Surrogate-model predictions

SrSi₆N₈(010)/SrMg₂Sb₂(0001) stack
functional: ML-estimated r2SCAN+rVV10
work per unit area to separate the interface into two free surfaces: 1.1 J/m²